Estimates, from a fitted model

For each compound: ML-estimated fundamental gap [eV]; ML-estimated thermal conductivity [W/mK]; ML-estimated heat of formation [eV/atom]
Rb3NaSi3Se8, 2.7 0.65 -1.04
LiCdAs (F-43m), 0.62 4.55 -0.55
V1.9P0.1O5, 2.2 3.46 -2.33
Gd0.84Sc1.16Se3, 1.2 1.22 -1.98
GaAgTiS4, 1.1 0.75 -0.97
Hf0.16Ti0.84S2 (P-3m1), 0.78 4.01 -1.49
Sr2Zn0.92Hg0.08Ge2S7, 3.2 1.01 -1.25
LaSmTe3 (Pnma), 0.77 0.87 -1.72
Gd1.97Eu0.03O2S, 4.6 5.2 -3.61
Cs1.96Rb0.04Sn3HgSe8, 1.9 0.430 -0.68
Cd0.69Ca0.31O, 3.1 4.35 -1.95
Be(In15Te23)2, 1.1 0.87 -0.44
Ca3Si0.23Ge0.77O, 0.8 1.37 -1.70
Sr2FeSi1.8Ge0.2O7, 3.5 2.00 -3.01
Cs3MoClO4, 4.5 0.83 -2.20
ScBa6S10, 2.2 0.72 -2.06